Zn2SiO4 [I-42d], Y on Si's site
functional: an ML model of the study of a defect (r2SCAN, against HSE06's band edges)
remark: further charges may be stable
defect's formation energy in mid-gap, under the growth that favours it: 3.4 eV

tetragonal Mo1 O8 Sr2 W1 [I-4], Na_Sr
functional: an ML model of the study of a defect (r2SCAN, against HSE06's band edges)
remark: further charges may be stable
defect's formation energy in mid-gap, under the growth that favours it: 0.5 eV

monoclinic Cl9 N1 W2 [P21/c], H_i
functional: an ML model of the study of a defect (r2SCAN+rVV10, against HSE06's band edges, with one trapped carrier's self-interaction removed)
remark: further charges may be stable
defect's formation energy in mid-gap, under the growth that favours it: 0.0 eV

monoclinic In4 Mg2 S7 Se1 [Cm], P_i
functional: an ML model of the study of a defect (r2SCAN, against HSE06's band edges)
remark: further charges may be stable
defect's formation energy in mid-gap, under the growth that favours it: 1.7 eV

orthorhombic Pb5ZrTi4O15 (PZT 20/80) [Cmm2], La_Pb, in the growth limit that most favours this defect
functional: ML-r2SCAN with HSE06 band edges
remark: further charges may be stable
formation energy with Fermi level in mid gap: -0.2 eV

Ag2BeGeS4 [I-4], Ge on Be's site, in the growth that favours it most
functional: ML-r2SCAN with HSE06 band edges
remark: further charges may be stable
formation energy with Fermi level in mid gap: 1.2 eV

orthorhombic Li2PdBr4 (lithium tetrabromopalladate) [Cmce], Se_Br
functional: an ML model of the study of a defect (r2SCAN+rVV10, against HSE06's band edges)
remark: further charges may be stable
defect's formation energy in mid-gap, under the growth that favours it: 1.7 eV

monoclinic C1 K2 S3 [C2/m], Br_S
functional: an ML model of the study of a defect (r2SCAN+rVV10, against HSE06's band edges)
remark: further charges may be stable
defect's formation energy in mid-gap, under the growth that favours it: 2.2 eV

cubic ordered In0.75Al0.25P [P-43m], F_i
functional: an ML model of the study of a defect (r2SCAN, against HSE06's band edges)
remark: further charges may be stable
defect's formation energy in mid-gap, under the growth that favours it: 1.8 eV

Li2SrP4O12 [I-4], interstitial O, in the growth that favours it most
functional: ML-r2SCAN with HSE06 band edges
remark: further charges may be stable
formation energy with Fermi level in mid gap: 2.0 eV

cubic Cd1 Se4 Y2 [Fd-3m], Cd_Y, in the growth limit that most favours this defect
functional: ML-r2SCAN+rVV10 with HSE06 band edges
remark: further charges may be stable
formation energy with Fermi level in mid gap: 1.0 eV

α-BaSn(PO4)2, Sb_Sn, in the growth limit that most favours this defect
functional: ML-r2SCAN with HSE06 band edges
remark: further charges may be stable
formation energy with Fermi level in mid gap: 0.1 eV

cubic zirconium oxide sulfide, F_O, in the growth limit that most favours this defect
functional: ML-r2SCAN with HSE06 band edges
remark: further charges may be stable
formation energy with Fermi level in mid gap: -0.3 eV

rhombohedral Se (elemental selenium) [R-3], O_Se, in the growth limit that most favours this defect
functional: ML-r2SCAN+rVV10 with HSE06 band edges
remark: further charges may be stable
formation energy with Fermi level in mid gap: 1.1 eV

tetragonal Al1 Ni1 S4 Sc1 [P4122], Au_i, in the growth limit that most favours this defect
functional: ML-r2SCAN+rVV10 with HSE06 band edges
remark: further charges may be stable
formation energy with Fermi level in mid gap: 1.9 eV

tetragonal Cs2WBr6 (cesium hexabromotungstate(IV)) [I4/mmm], H_i
functional: an ML model of the study of a defect (r2SCAN+rVV10, against HSE06's band edges)
remark: further charges may be stable
defect's formation energy in mid-gap, under the growth that favours it: 1.3 eV

orthorhombic P1 S3 Sc1 [Pnma], P_S, in the growth limit that most favours this defect
functional: ML-r2SCAN+rVV10 with HSE06 band edges
remark: further charges may be stable
formation energy with Fermi level in mid gap: 1.5 eV

orthorhombic Ga1 O3 Y1 [Pnma], Al_i
functional: an ML model of the study of a defect (r2SCAN, against HSE06's band edges)
remark: further charges may be stable
defect's formation energy in mid-gap, under the growth that favours it: 3.4 eV

orthorhombic Cs2 S2 Se2 W1 [Pnma], H_i
functional: an ML model of the study of a defect (r2SCAN+rVV10, against HSE06's band edges)
remark: further charges may be stable
defect's formation energy in mid-gap, under the growth that favours it: 1.6 eV

cubic CaF2 (calcium difluoride) [Fm-3m], Y_Ca, in the growth limit that most favours this defect
functional: ML-r2SCAN with HSE06 band edges
remark: further charges may be stable
formation energy with Fermi level in mid gap: -2.5 eV

monoclinic As2 O6 Sr1 [C2/c], Li_Sr, in the growth limit that most favours this defect
functional: ML-r2SCAN with HSE06 band edges
remark: further charges may be stable
formation energy with Fermi level in mid gap: 1.2 eV

orthorhombic TiO2 (titanium(IV) oxide) [Pbca], Y_Ti
functional: an ML model of the study of a defect (r2SCAN, against HSE06's band edges)
remark: further charges may be stable
defect's formation energy in mid-gap, under the growth that favours it: 1.7 eV

monoclinic Nb2 Si1 Te4 [P21/c], As_Te, in the growth limit that most favours this defect
functional: ML-r2SCAN+rVV10 with HSE06 band edges
remark: further charges may be stable
formation energy with Fermi level in mid gap: 0.5 eV

CO [P63mc], O vacancy, in the growth that favours it most
functional: ML-r2SCAN with HSE06 band edges
remark: further charges may be stable
formation energy with Fermi level in mid gap: 2.8 eV